crystal, theory, interface dipole barrier [eV]
cubic RbCl(100)/orthorhombic P(010) interface, ML-r²SCAN+rVV10, -0.35
cubic PtP₂(100)/orthorhombic SrHfO₃(010) interface, ML-r²SCAN+rVV10, 2.16
tetragonal TaMoN(001)/orthorhombic Sb₂S₃(100) interface, ML-r²SCAN+rVV10, -1.60
B1 MgO(100)/orthorhombic SrN₆(001) interface, ML-r²SCAN+rVV10, -0.61
tetragonal TiSb₂(112)/cubic ZnS(110) interface, ML-r²SCAN+rVV10, -0.21
rhombohedral KLuS₂(0001)/hexagonal MoTe₂(0001) interface, ML-r²SCAN+rVV10, -2.26
tetragonal Bi₂O₂Se(103)/monoclinic In₆S₇(101) interface, ML-r²SCAN+rVV10, -0.63
orthorhombic NbB(010)/trigonal La₂O₂S(011̄1) interface, ML-r²SCAN+rVV10, 1.70
Fm-3m NaBr(110) on P42/mmc PtS(101), ML-r²SCAN+rVV10, -1.33
P42/mnm IrO2(101) on I41/amd ScVO4(101), ML-r²SCAN+rVV10, 0.98
body-centered cubic Na(110)/cubic RbH(100) interface, ML-r²SCAN+rVV10, 2.08
cubic BaO(100)/cubic Y₃Al₅O₁₂(110) interface, ML-r²SCAN+rVV10, -1.38
"P6/mmm SrPd5(10-10) on P63mc CdS(0001)A, fit 3", ML-r²SCAN+rVV10, 0.07
trigonal TiS₂(0001)/trigonal AgScSe₂(0001) interface, ML-r²SCAN+rVV10, 1.61
I4/mmm TiGa3(101) on Fm-3m CaF2(110), ML-r²SCAN+rVV10, 1.98
orthorhombic Ca₃GeO(121)/C-type Dy₂O₃(110) interface, ML-r²SCAN+rVV10, 0.95
R-3m Sb(0001) on Immm Sr2PdO3(101), ML-r²SCAN+rVV10, 1.96
CaF2-type NiSi₂(111)/trigonal MgCl₂(0001) interface, ML-r²SCAN+rVV10, 0.29
P42/mnm MgF2(100) on I41/amd HfSiO4(101), ML-r²SCAN+rVV10, 0.93
I-42d MgGeP2(001) on Cmce BaB2Se6(001), ML-r²SCAN+rVV10, 0.23
cubic BaF₂(111)/cubic SrSe(100) interface, ML-r²SCAN+rVV10, -0.67
trirutile-type MgTa₂O₆(101)/monoclinic Ag₂SiS₃(001) interface, ML-r²SCAN+rVV10, -0.24
cubic BAs(110)/tetragonal AgLaOS(001) interface, ML-r²SCAN+rVV10, 0.33
cubic VH₂(111)/cubic Si(100) interface, ML-r²SCAN+rVV10, -0.24